Estimates from a network trained on simulations for real and hypothetical materials (not simulated directly)

W3SiN5 (010) (Fmm2, No. 42) | ML-r²SCAN | work function 4.77 eV
amorphous Ge60S35Te5 | ML-r²SCAN+rVV10 (remark: a learned potential made the glass) | formation energy -0.05 eV/atom
AuRbH2 (101) (I4/mcm, No. 140) | ML-r²SCAN | surface energy 0.20 J/m²
amorphous Ge29As4Al67 | ML-r²SCAN+rVV10 (remark: a learned potential made the glass) | Young's modulus 83 GPa
amorphous In0.51Ge0.49O1.745 | ML-r²SCAN (remark: a learned potential made the glass) | static dielectric constant 12.1
Rb2Ge6Pb3Cl2O26 (P21212, No. 18) | ML-r²SCAN (remark: without LO-TO splitting) | highest zone-center phonon frequency 1039 cm⁻¹
Pd9Sr2Ba (R-3m, No. 166) | ML-r²SCAN | bulk modulus 100 GPa
Cr3Ga/Ge(111) contact | ML-r²SCAN | interface energy 1.40 J/m²
Na4InGa3B4Pt2O18 (R-3, No. 148), T = 300 K | ML-r²SCAN | isotopically pure lattice thermal conductivity 4.7 W/(m K)
Mo2TaO6 (P-421m, No. 113) | ML-r²SCAN+U (remark: without LO-TO splitting) | highest zone-center phonon frequency 810 cm⁻¹
CdY2Ca2BaP4 (P63/mmc, No. 194) | ML-r²SCAN | bulk modulus 56 GPa
Ta8Ti9Zn6Au2O47 (P-1) | ML-HSE | predicted band gap 2.81 eV